Estimated by a model fitted to DFT

Within ML-predicted HSE06, the Be_Si-Mg_Si pair in alpha-quartz SiO2 [P3221] (remark: shallow levels aren't counted) is found to have a -3/-4 level, VBM-referenced of 5.02 eV. A C atom occupying an O site next to a vacant O site in wurtzite ZnO [P63mc] was studied in surrogate HSE06 (remark: shallow levels aren't counted), where its +1/0 level relative to the VBM equals 1.98 eV. Within estimated r2SCAN, vacancy-assisted W on Sn sites (with V_Sn) in charge state -3 in rutile SnO2 is found to have a migration barrier of 3.74 eV. Co in interstitial configuration with charge +3 in SiGe, ordered as zinc blende (the real alloy is random) was studied in ML-predicted HSE06, where its migration barrier equals 1.08 eV. Within estimated r2SCAN, vacancy-mediated Mg diffusion in SiC [P63mc] (4H, on C's site, paired with a vacancy of C, charge -1) is found to have a kinetic barrier to long-range diffusion of 4.98 eV. Vacancy-assisted S on Te sites (with V_Te) with charge -2 in ZnTe (zinc-blende) was studied in ML-estimated HSE06, where its activation energy for migration equals 2.25 eV. Within ML-estimated HSE06, Ge on the In site next to a Be_i interstitial in c-In2O3 (remark: shallow levels aren't counted) is found to have a thermodynamic charge transition level (+3/+1) from the valence band of 2.51 eV. Si at a site normally held by Al as a nearest neighbour of one Ta atom in place of a host Al atom in wurtzite AlN was studied in ML-predicted HSE06, where its neutral complex dissociation energy equals 1.04 eV. Ag substituting for Hf with a single Na interstitial as its nearest neighbour in hafnon, HfSiO4 was studied in surrogate HSE06 (remark: shallow levels aren't counted), where its ε(-1/-2) referenced to the valence band edge equals 1.75 eV. Interstitial Cr paired with Sn substituting for B at nearest-neighbour distance in c-BN was studied in surrogate HSE06, where its binding energy of the complex formed via Sn_B(+1) + Cr_i(+2) → Sn_B–Cr_i(+3) equals -1.35 eV. One Be atom in place of a host Al atom and Mg on the Al sublattice side by side in θ-Al2O3 was studied in estimated HSE06, where its binding energy (positive if they attract) (Be_Al(0) + Mg_Al(0) → Be_Al–Mg_Al(0)) equals 0.62 eV. Within ML-estimated HSE06, I on O's site next to interstitial C in rutile (TiO2) (remark: shallow levels aren't counted) is found to have a distance of the +2/+1 level below the conduction band of 0.88 eV. Within estimated r2SCAN, Cl hopping via vacancies in Si2N2O [Cmc21] (orthorhombic, on N's site, paired with a vacancy of N, charge +3) is found to have a diffusion barrier of 4.5 eV. Within estimated HSE06, the Sn_Hf substitutional defect and a single H interstitial on neighbouring sites in monoclinic HfO2 [P21/c] is found to have a binding energy (positive if they attract) (Sn_Hf(-2) + H_i(-1) → Sn_Hf–H_i(-3)) of -0.14 eV. Li substituting for W beside Cl substituting for Se in bulk 2H-WSe2 was studied in ML-estimated HSE06 (remark: shallow levels aren't counted), where its transition level for -2/-3 relative to the VBM equals 1.36 eV. Cl on O's site next to Si on Al's site in rhombohedral LaAlO3 [R-3c] was studied in ML-estimated HSE06, where its binding energy of the neutral pair equals -0.08 eV. Within estimated HSE06, Be replacing a Ge atom paired with Hf on the Ge site in tetragonal GeO2 is found to have a binding energy associated with Be_Ge(-1) + Hf_Ge(0) → Be_Ge–Hf_Ge(-1) of 0.37 eV. Interstitial Hf in charge state +2 in zinc-blende GaAs was studied in estimated r2SCAN, where its migration barrier equals 1.62 eV. The Nb_Al substitutional defect as a nearest neighbour of the Mg-on-Al substitution in zinc-blende AlAs was studied in ML-HSE06, where its equilibrium binding energy at the valence band's top equals 0.68 eV. O on N's site next to Zn on Si's site in beta-Si3N4 was studied in ML-predicted HSE06, where its binding energy for E_F pinned at the conduction band's bottom equals -1.83 eV. A vacancy of S next to interstitial Be in bulk 2H-MoS2 was studied in estimated HSE06, where its neutral complex dissociation energy equals 2.86 eV. Within ML-predicted HSE06, the nearest-neighbour pair of Sb occupying one Hf site and the Mg-on-Zr substitution in Hf0.5Zr0.5O2 in hafnia's polar orthorhombic form, with Hf and Zr in alternate (001) planes is found to have an association energy for Mg_Zr(0) + Sb_Hf(+1) → Mg_Zr–Sb_Hf(+1) of 0.39 eV. Interstitial C [0] in La2O3 [P-3m1] (hexagonal) was studied in ML-predicted r2SCAN, where its hopping barrier for long-range diffusion equals 1.58 eV. A complex of the B-on-Si substitution and B at a site normally held by Si at nearest-neighbour separation in zircon (ZrSiO4) was studied in ML-predicted HSE06, where its complex binding energy for total charge 0 equals 1.31 eV.